Neural-network predictions for materials that may not exist (not calculations)

When PtSe2 (0001) on VP (10-10) is calculated with ML-r2SCAN+rVV10 (remark: this method failed a lab check), the interfacial work of separation is 0.53 J/m2.
When ZnGa2Se4 (001) on In2Ge2O7 (110) is calculated with ML-r2SCAN+rVV10 (remark: this method failed a lab check), the interfacial work of separation is 0.95 J/m2.
When PtAl (100) on ZnGeN2 (010) is calculated with ML-r2SCAN+rVV10 (remark: this method failed a lab check), the interfacial work of separation is 2.22 J/m2.
We ran ML-r2SCAN+rVV10 on Pm-3m TmIn3(100) on Pbam Ru5Si3(010) (remark: this method failed a lab check) and found that its interfacial work of separation is 3.10 J/m2.
We ran ML-r2SCAN+rVV10 on TiAl3 (112) on Si (100) (remark: this method failed a lab check) and found that its interfacial work of separation is 2.36 J/m2.
When P4/nmm LaOBr(001) on Pnma Sr3GeO(100) is calculated with ML-r2SCAN+rVV10 (remark: this method failed a lab check), the interfacial work of separation is 0.37 J/m2.
When Fm-3m Co2FeAl(100) on Fd-3m Gd2Ti2O7(110) is calculated with ML-r2SCAN+rVV10 (remark: this method failed a lab check), the interfacial work of separation is 1.31 J/m2.
When W5Si3 (101) on AlInN2 (110) [wurtzite (10-10)] is calculated with ML-r2SCAN+rVV10 (remark: this method failed a lab check), the interfacial work of separation is 2.98 J/m2.
We ran ML-r2SCAN+rVV10 on La2Zr2O7 (110) on As2S3 (010) (remark: this method failed a lab check) and found that its interfacial work of separation is 0.38 J/m2.
We ran ML-r2SCAN+rVV10 on Pnma Ni2Si(100) on Pm-3m BaSnO3(100), fit 3 (remark: this method failed a lab check) and found that its interfacial work of separation is 2.42 J/m2.
We ran ML-r2SCAN+rVV10 on Te2O5 (001) on GeS (100) (remark: this method failed a lab check) and found that its interfacial work of separation is 0.40 J/m2.
We ran ML-r2SCAN+rVV10 on CaF2 (111) on CaSO4 (010), fit 2 (remark: this method failed a lab check) and found that its interfacial work of separation is 0.52 J/m2.